Values estimated by a neural network (not simulated directly):

Calculations on Ag2ZnP2O7 (space group Cmc21) with ML-r2SCAN, quasi-harmonic to first order yield an average linear CTE at 300 K (r2SCAN) of 9.5 ppm/°C. With ML-r2SCAN, we obtain for MgAg₂GeSeS₃ (space group Cm, monoclinic) an isotope-pure κph at T = 300 K, averaged over directions (BTE, r2SCAN) of 0.83 W/m-K. Calculations on MoWV₂C₃ (space group Cm, monoclinic) with ML-r2SCAN yield an estimated band gap of 0.00 eV. With ML-r2SCAN+rVV10 with HSE06 band edges, we obtain for the HfGe₂(001) (Cmcm)/Ba₅Sb₄(100) (Cmce) interface (remark: this method failed a lab check) an n-type Schottky barrier height of 0.25 eV. Calculations on the interface of KTaO₃ with La₀.₅Y₀.₅LuO₃ on a (001) Ba₀.₅Pb₀.₅Hf₀.₂₅Sn₀.₇₅O₃ substrate with an ML model of a dielectric-dependent hybrid + SOC (remark: this method failed a lab check) yield a band offset VBM(KTaO₃) − VBM(La₀.₅Y₀.₅LuO₃) of -0.21 eV. Calculations on Al₃RuLa₂ (space group R-3m, rhombohedral) with ML-r2SCAN yield an unscreened plasma frequency of 3.84 eV. Calculations on the interface of GaSb with GaAsSb (81.25% Sb) on a (001) Al₀.₁₈₇₅Ga₀.₈₁₂₅Sb substrate with ML-HSE06 + SOC (remark: this method failed a lab check) yield a band offset CBM(GaAs₀.₁₈₇₅Sb₀.₈₁₂₅) − CBM(GaSb) of -0.24 eV. Calculations on bilayer ZrNI with ML-r2SCAN+rVV10 (remark: this method failed a lab check) yield an ideal work of separation of 0.261 J m⁻². With ML-r2SCAN+D3, we obtain for Se-Ge-Sb-Te glass (37 at.% Ge, 9 at.% Sb and 6 at.% Te, balance Se) (remark: a learned potential made the glass) a formation energy of -0.12 eV/atom. Calculations on Zr-H glass (38 at.% H, balance Zr, ρ = 2.134 g/cm³) with ML-r2SCAN+rVV10 (remark: a learned potential made the glass) yield an E of 93 GPa. Calculations on 1L-MoSe₂ in contact with Cd(0001) with ML-r2SCAN+rVV10 with HSE06 band edges (remark: this method failed a lab check) yield an n-type Schottky barrier height of 0.38 eV. Calculations on calcium on the yttrium site (CaY) in OsYNaH₆ (space group F-43m, cubic) with ML-HSE06 (remark: further charges may be stable) yield a trap level Et − Ev (-/0) of 0.87 eV. With ML-r2SCAN, we obtain for Mg₂SrZn₅Si₄O₁₆ (space group P2, monoclinic) an electronic part of the relative permittivity at the r²SCAN level of 2.99. With ML-r2SCAN, we obtain for the Pt₃Rh₂Fe₃(101) surface (space group P4/mmm, tetragonal) a workfunction of 4.56 eV. With ML-r2SCAN, we obtain for Y₂Al₃GeIr₂Pt₂ (space group P1, triclinic) a bulk modulus of 141 GPa. Calculations on K₃Sb(0001) (P6₃/mmc) with a CaF₂(110) (Fm-3m) overlayer with ML-r2SCAN+rVV10 with HSE06 band edges yield a band offset VBM(CaF₂) − VBM(K₃Sb) of -6.41 eV.